These calculated values have been blurred a little, so none is exact.

For F on O's site next to interstitial H in ZrSiO4 (I41/amd), the approximate HSE06 hybrid DFT trap depth Ec − Et (0/2+) is about 2.81 eV.
If approximate r²SCAN+rVV10 is used for β′-TaRu (110) grown on trigonal Pd3P2S8 (0001) (remark: this method failed a lab check: work of separation), the resulting work of separation is 2.53 J/m2.
The predicted binding energy for EF at midgap (> 0 is attractive) for As on Si's site next to P on Si's site in α-quartz SiO2 (P3221) (remark: the host may rearrange around As_Si–P_Si(0)), using approximate HSE06 hybrid DFT, is about 0.81 eV.
Property: binding energy for (Ga_{Al}-Ti_{Al})⁻ formed from Ga_{Al}⁰ + Ti_{Al}⁻ (> 0 is attractive); system: the Ti_{Al}-Ga_{Al} complex in wurtzite AlN (P6_3mc); approximate HSE06 hybrid DFT value: -0.1 eV.
The table lists the approximate HSE06 hybrid DFT binding energy for neutral defects (> 0 is attractive) for the In_{Ga}-In_{Ga} complex in hexagonal GaN as 0.6 eV.
With the approximate r²SCAN (VASP, unrelaxed) functional, the n-SBH change for Sn for Si in plane 2 (site 2, with 4 Si as neighbours) at a contact of amorphous Ti0.33Si0.67 on Si, sample 4 works out to -0.06 eV.
In the case of cubic PtP2 (110) deposited on cubic GaN (110), the ΔEv (PtP2 relative to GaN) from approximate r²SCAN+rVV10 with HSE06 band edges is about 1.5 eV.
Using approximate r²SCAN+rVV10 with HSE06 band edges, we find that the ΔEc (PtSe2 relative to ZnPS3) for 1L-PtSe2/1L-ZnPS3 is -0.86 eV.
With exchange and correlation described by approximate PBE0, the metastable trap level Et − Ev (-/0) for the F_{O}-Cl_{O} complex in monoclinic ZrO2 (P2_1/c) is 5.55 eV.
The approximate HSE06 hybrid DFT binding energy for neutral defects (> 0 is attractive) for a pair made of a missing silicon atom and a vanadium substitutional on silicon in 4H-SiC (P6_3mc) (remark: vanadium_Si–v_Si(0) can rearrange into a lower defect; vanadium_Si–v_Si can rearrange into a lower defect; v_Si can rearrange into a lower defect) is about 0.49 eV.
The unrelaxed Wad that approximate r2SCAN meta-GGA assigns to Co3Sc/a-SiO2 (remark: a learned potential made the glass) is 2.21 J/m2.
The approximate HSE06 hybrid DFT number for the binding energy for EF at the VBM (> 0 is attractive) of the H_{i}-P_{Ge} complex in diamond-cubic Ge is about 0.05 eV.
The predicted energy change on moving the impurity from bulk germanium to the interface for Tl substituting for Ge or Si at the Ge/Si(110) heterointerface (areal density 0.8 × 10¹⁴ cm⁻²), using approximate r2SCAN meta-GGA, is 0.0 eV.
The metastable trap level Et − Ev (4+/5+) for the Ga_{i}-S_{O} complex in beta-Ga2O3 (remark: S_O–Ga_i(+5) may not be converged), according to approximate HSE06 hybrid DFT, is 1.72 eV.
Our approximate HSE06 hybrid DFT estimate of the binding energy for neutral defects (> 0 is attractive) for the C_{P}-C_{P} complex in zincblende InP (remark: the host may rearrange around C_P–C_P(0)) is 1.25 eV.
Applied to Ga on Zn's site next to interstitial H in InGaZnO4 (P2/m, an ordered alloy), approximate HSE06 hybrid DFT gives the binding energy for EF at the VBM (> 0 is attractive) as -0.80 eV.
